# Properties predicted by machine learning for materials that may not exist

compound, symmetry, system, method, ionization potential [eV]
CuScO2, R-3m, "(11-20) surface, from the bulk band edges", ML-r2SCAN, 4.2
YbBr2, Pnma, "(100) surface, from the bulk band edges", ML-r2SCAN+rVV10, 4.2
perovskite lanthanum lutetium oxide (001) surface, -, from the bulk band edges, ML-r2SCAN, 5.3
BPH4, P212121, "(101) surface, from the bulk band edges", ML-r2SCAN, 7.2
hafnium tetrafluoride (010) surface, "P2_1/c, monoclinic", from the bulk band edges, ML-r2SCAN, 10.9
RaNb2O6, C2/m, "(001) surface, from the bulk band edges", ML-r2SCAN, 4.8
CaNiO2, I41/amd, "(101) surface, from the bulk band edges", ML-HSE06, 4.9
Fe2(SeO4)3, P21/c, "(10-1) surface, from the bulk band edges", ML-HSE06, 10.3
LiLaS2 (100) surface, "P2_1/c, monoclinic", from the bulk band edges, ML-HSE06, 6.0
BaGeOS2 (001) surface, "P2_12_12_1, orthorhombic", from the bulk band edges, ML-HSE06, 5.9
TlCuGaF6, C2, "(100) surface, from the bulk band edges", ML-r2SCAN, 6.7
SrMgTe2 (111) surface, "I4/mcm, tetragonal", from the bulk band edges, ML-HSE06, 4.9
Tl2SnF8, P-1, "(01-1) surface, from the bulk band edges", ML-r2SCAN+rVV10, 8.7
CrAsF6, R-3, "(10-14) surface, from the bulk band edges", ML-r2SCAN+U, 8.0
MgV3O8, Iba2, "(211) surface, from the bulk band edges", ML-r2SCAN+U, 6.8
Na6Be8O11 (100) surface, "P-1, triclinic", from the bulk band edges, ML-HSE06, 5.7
RbHf4Ta2N9, P-1, "(001) surface, from the bulk band edges", ML-HSE06, 3.6
Mg2TeS, P3m1, "(11-20) surface, from the bulk band edges", ML-HSE06, 5.9
SrCa4P8, C2/m, "(131) surface, from the bulk band edges", ML-HSE06, 4.5
C7H7BO5Os (001) surface, "P-1, triclinic", from the bulk band edges, ML-r2SCAN+rVV10, 5.6
Cd2TeS (110) surface, "I-42d, tetragonal", from the bulk band edges, ML-HSE06, 6.1
Al2GeO4 (010) surface, "Ama2, orthorhombic", from the bulk band edges, ML-r2SCAN, 7.1
KNaTiO3 (101) surface, "C2/c, monoclinic", from the bulk band edges, ML-HSE06, 6.1
As9O21(VO4), I-4, "(100) surface, from the bulk band edges", ML-HSE06, 10.4